Approximate values from a learned model for real and hypothetical materials (not calculations)

With ML-r2SCAN, we obtain for Co3Fe2Pd2 [C2/m] a resistivity times mean free path along worst axis of 13 ×10⁻¹⁶ Ω m². Calculations on SrAg2 [Cmcm] with ML-r2SCAN yield a resistivity times mean free path along worst axis of 24 ×10⁻¹⁶ Ω m². Calculations on Nb2NiB2 [Cmmm] with ML-r2SCAN yield a resistivity times mean free path along worst axis of 17 ×10⁻¹⁶ Ω m². With ML-r2SCAN, we obtain for Fe6Cu3Ge2P4 [P4/nmm] a resistivity times mean free path along worst axis of 59 ×10⁻¹⁶ Ω m². Calculations on Se2AlSi [P4mm] with ML-r2SCAN yield a resistivity times mean free path along worst axis of 169 ×10⁻¹⁶ Ω m². With ML-r2SCAN, we obtain for HfRhAu6 [C2/m] a resistivity times mean free path along worst axis of 19 ×10⁻¹⁶ Ω m². With ML-r2SCAN, we obtain for MnFeCo2Cu6Pt6 [P-42m] a resistivity times mean free path along worst axis of 17 ×10⁻¹⁶ Ω m². With ML-r2SCAN, we obtain for NbNi2Ga [Pmna] a resistivity times mean free path along worst axis of 18 ×10⁻¹⁶ Ω m². Calculations on Ce3Y2Ag [P-1] with ML-r2SCAN yield a resistivity times mean free path along worst axis of 39 ×10⁻¹⁶ Ω m². With ML-r²SCAN+rVV10, we obtain for KZr6Te2 [I4/mmm] a resistivity times mean free path along worst axis of 91 ×10⁻¹⁶ Ω m². Calculations on La4Au2C [Cmce] with ML-r2SCAN yield a resistivity times mean free path along worst axis of 40 ×10⁻¹⁶ Ω m². With ML-r2SCAN, we obtain for Mn9VPd41Pt3 [P4/mmm] a resistivity times mean free path along worst axis of 15 ×10⁻¹⁶ Ω m². Calculations on Ba3Au7Sn3 [P63/m] with ML-r2SCAN yield a resistivity times mean free path along worst axis of 53 ×10⁻¹⁶ Ω m². With ML-r2SCAN, we obtain for MgSi5 [P3] a resistivity times mean free path along worst axis of 254 ×10⁻¹⁶ Ω m². With ML-r2SCAN, we obtain for ZrTa2Zn [P4/nmm] a resistivity times mean free path along worst axis of 21 ×10⁻¹⁶ Ω m². Calculations on YSnSi [Imma] with ML-r2SCAN yield a resistivity times mean free path along worst axis of 27 ×10⁻¹⁶ Ω m². With ML-r2SCAN, we obtain for La2FeAl3 [Fmmm] a resistivity times mean free path along worst axis of 43 ×10⁻¹⁶ Ω m². With ML-r2SCAN, we obtain for Sc4NiPt8 [Pmm2] a resistivity times mean free path along worst axis of 30 ×10⁻¹⁶ Ω m². Calculations on Sc2RuGa [P4/mmm] with ML-r2SCAN yield a resistivity times mean free path along worst axis of 16 ×10⁻¹⁶ Ω m². Calculations on Y10Ag3Ni [P63/mmc] with ML-r2SCAN yield a resistivity times mean free path along worst axis of 57 ×10⁻¹⁶ Ω m². Calculations on ordered Nb0.5Ta0.5Zr [Cmcm] with ML-r2SCAN yield a resistivity times mean free path along worst axis of 11 ×10⁻¹⁶ Ω m². With ML-r2SCAN, we obtain for ZrCuAuGa [P-6m2] a resistivity times mean free path along worst axis of 25 ×10⁻¹⁶ Ω m². Calculations on Mg8Ir2In [C2/m] with ML-r2SCAN yield a resistivity times mean free path along worst axis of 23 ×10⁻¹⁶ Ω m². With ML-r2SCAN, we obtain for Cr3FeGe4 [R-3m] a resistivity times mean free path along worst axis of 53 ×10⁻¹⁶ Ω m².